ML-HSE06 hybrid DFT gives the (100) surface of K3Co(NO2)6 (space group Fm-3) (from the bulk band edges) an IP of 6.8 eV.
ML-r2SCAN meta-GGA predicts that a hexagonal Ti3S(10-13) slab (space group No. 194) has an E_vac − EF of 3.8 eV.
an ML model of a dielectric-dependent hybrid + spin-orbit coupling gives the β-Al1.5In0.25Ga0.25O3–β-Ga0.75Al1.25O3 heterointerface grown on β-Al0.25Ga1.75O3(−201) (remark: this method failed a lab check) a conduction-band edge of the second layer above that of the first layer of 0.0 eV.
ML-r2SCAN meta-GGA predicts that the Co(B) alloy at 550 K has a GB segregation free energy of -1.5 eV.
ML-r2SCAN meta-GGA predicts that a-Al2O3 with a Sb overlayer, with 2 O/nm² at the interface (remark: a learned potential made the glass) has an unrelaxed work of separation of 1.2 J m⁻².
ML-HSE06 + spin-orbit coupling gives the Cd0.0625Zn0.9375S–AlP0.875As0.125 heterointerface grown on Al0.375Ga0.625P(001) (remark: this method failed a lab check) a conduction-band edge of the second layer above that of the first layer of -0.4 eV.
ML-r2SCAN with HSE06 band edges predicts that Yb on ZnO(000-1) (remark: this method failed a lab check) has an n-type barrier height of -0.2 eV.
ML-r2SCAN+rVV10 gives the LaGeTi homobilayer (remark: this method failed a lab check) an energy per unit area required to separate the layers of 0.36 J m⁻².
ML-r2SCAN and r2SCAN+rVV10 predicts that orthorhombic Ca3Te2Se (space group No. 71) has a low-frequency dielectric constant of 12.
ML-r2SCAN meta-GGA predicts that hexagonal CoNb3Ti9S18 (space group No. 182) has a Drude plasma energy ħΩ_p of 1.4 eV.
ML-r2SCAN meta-GGA gives monoclinic SrHfP2O8 (space group No. 12) a mh of 4 m0.
ML-r2SCAN meta-GGA gives the (Mn_Sb + Sb_Mn) defect complex in tetragonal MnBaSbF (space group No. 129) (charge: 0) a formation energy of a close antisite pair of 5.2 eV.
ML-r2SCAN meta-GGA predicts that tetragonal Ag2Fe (space group No. 139) has a Drude plasma energy ħΩ_p of 6.6 eV.
an ML model of a dielectric-dependent hybrid + spin-orbit coupling predicts that KTaO3/Ca0.5Pb0.5Sn0.75Ge0.25O3 on SrTiO3(001) (remark: this method failed a lab check) has a valence-band edge of the first layer above that of the second layer of -1.1 eV.
ML-r2SCAN meta-GGA gives the interface between PdBi2 and Si(111), with segregated Be an interface energy of 0.5 J m⁻².
ML-r2SCAN+rVV10 with HSE06 band edges gives a Cu(001)/rutile-type MgF2(100) stack an n-type barrier height of 2.6 eV.
ML-r2SCAN+rVV10 with HSE06 band edges gives a film of tetragonal Hf3Te2(001) on cubic SrO(100), lattice match 2 (remark: this method failed a lab check) an n-type barrier height of 3.6 eV.
ML-r2SCAN+rVV10 with HSE06 band edges predicts that a film of orthorhombic TiSi(210) on cubic Cu3VS4(110) (remark: this method failed a lab check) has an n-type barrier height of 0.8 eV.
ML-r2SCAN+rVV10 predicts that a Rh(001)/FeB-type HfSi(111) stack (remark: this method failed a lab check) has a reversible work per unit area to separate the interface into two free surfaces of 5.2 J m⁻².
ML-r2SCAN+rVV10 with HSE06 band edges predicts that a rock-salt KH(100)/rhombohedral Ba2BiSbO6(01-12) stack has a valence-band edge of the film above that of the substrate of -0.7 eV.
ML-HSE06 hybrid DFT gives trigonal SnBi4Te7 (space group No. 164) an ε_inf of 26.
ML-r2SCAN+rVV10 gives monoclinic Bi5Na11O11 (space group No. 8) an estimated electronic band gap of 0.3 eV.
ML-r2SCAN+rVV10 with HSE06 band edges predicts that a film of orthorhombic Co2Si(100) on δ-ZnCl2(100) (remark: this method failed a lab check) has an n-type barrier height of 2.1 eV.
ML-RPBE gives a monoclinic CuHf3Si3(010) slab (space group No. 12) a RPBE adsorption energy of OH of -1.8 eV.